Please note that all values here are machine-learned estimates of the indicated method's results, not actual calculations or measurements. Some random noise has been added.

With the ML-HSE06 functional, the defect binding energy (pair and separate parts all uncharged, positive means bound) for the 1NN complex of one Sn atom in place of a host Ge atom with one N atom in an interstitial position in germanium works out to 0.23 eV.
In this work, the vacancy-dopant cluster binding energy (amount by which the neutral cluster lies below all its isolated neutral parts) for a monovacancy with three C and one Te substituted in its first shell in Ge at the ML-HSE06 level is 3.35 eV.
Based on ML-HSE06, the total binding energy for a cluster of two S and two Mg substituted next to a vacancy in germanium (remark: all defects neutral) is estimated at 6.59 eV.
ML-HSE06 puts the pair binding strength (energy by which the neutral pair lies below its separate neutral constituents) for a monovacancy and Hf substituting for Si on neighbouring sites in Si at 3.0 eV.
Note on a single Be2GaV defect in germanium: total neutral-cluster binding energy with ML-HSE06 is 1.91 eV.
For interstitial S adjacent to the W-on-Si substitution in SiGe, ordered as zinc blende (the real alloy is random), the pair stabilization energy (energy saved by combining two neutral defects into a neutral complex) expected from ML-HSE06 is about 1.40 eV.
Based on ML-HSE06, the binding energy (neutral pair relative to its separate neutral parts, positive if bound) for W at an interstitial site immediately neighbouring vanadium occupying one Ge site in Ge is estimated at 1.8 eV.
For the interstitial-to-cluster binding energy of the Ni_i defect bound to the dopant-decorated vacancy NV in germanium (remark: all defects neutral), ML-HSE06 yields about 2.93 eV.
Based on ML-HSE06, the total association energy (energy released when the vacancy and all dopants come together, all species neutral) for a complex of one vacancy and two Al and two Zn on adjoining lattice sites in silicon is estimated at 5.8 eV.
With the ML-HSE06 functional, the defect-pair binding energy for Si (Fd-3m) containing Zr at an interstitial site and a substitutional O atom as nearest neighbours (remark: all defects neutral) works out to about 2.4 eV.
In ML-HSE06, the interstitial detachment energy (cost of moving the added interstitial far from the cluster, all species neutral) associated with the Mn interstitial held at a cluster of four Mg substituted next to a vacancy in Ge is about 2.1 eV.
The ML-HSE06 prediction for the defect-pair binding energy (all species neutral, positive for attraction) of an extra Ag atom between lattice sites and interstitial Ru in adjacent positions in the Si (Fd-3m) lattice is 0.4 eV.
ML-HSE06 pair binding energy (energy of the isolated neutral defects minus that of the neutral pair) for the nearest-neighbour pair of interstitial H and the F_i defect in SiGe (F-43m): 1.6 eV.
Next is the nearest-neighbour pair of Al substituting for Si and Y at a site normally held by Si in silicon, where ML-HSE06 puts the neutral complex binding energy at 1.2 eV.
ML-HSE06 pair binding energy for germanium containing the vanadium-on-Ge substitution and an interstitial Pt atom as nearest neighbours (remark: all defects neutral): 1.3 eV.
Applied to the nearest-neighbour configuration of substitutional Zn on the Ge site and a substitutional Fe atom in germanium, ML-HSE06 gives the pair binding energy (energy of the isolated neutral defects minus that of the neutral pair) as 0.5 eV.
